Properties predicted by machine learning for materials that may not exist.

When tetragonal Y₂Ir₃CuP₄(112) (P4̄m2) is calculated with ML-BEEF-vdW, on RPBE's structures, the adsorption energy ΔE_O calculated with the BEEF-vdW functional is -0.39 eV.

We ran an ML model of the study of adsorption in HSE06 (starting from r2SCAN+rVV10's structures) on tetragonal Li₃SbS₄(101) (I4̄2m) and found that its energy of hydrogen adsorption with the Heyd–Scuseria–Ernzerhof (HSE06) functional is 0.40 eV.

When the (113) surface of MnCo2CuN (P4/mmm) is calculated with ML-RPBE, the carbon adsorption energy calculated with the RPBE functional is 1.70 eV.

We ran ML-r2SCAN meta-GGA on the (211) surface of Ni12Si3As (Im-3m) and found that its CO adsorption energy (r2SCAN) is -2.26 eV.

We ran ML-RPBE on orthorhombic Ca₂BeAs₂Pd₈(110) (Cmcm) and found that its carbon adsorption energy calculated with the RPBE functional is 2.81 eV.

When the (201) surface of Ta6Ga22C5 (Cmm2) is calculated with an ML model of the study of adsorption in HSE06 (starting from r2SCAN+rVV10's structures), the CO adsorption energy (HSE06) is -1.38 eV.

We ran ML-RPBE on orthorhombic HoU₂Ni₉(010) (Pmm2) and found that its RPBE Ead(CH₃) is 0.26 eV.

When rhombohedral CaGe₂Pd₂Pt₂(43̄1̄1) (R3) is calculated with an ML model of the study of adsorption in HSE06+D4 (starting from r2SCAN's structures), the energy of adsorption of OH from the D4-corrected HSE06 hybrid functional is -0.83 eV.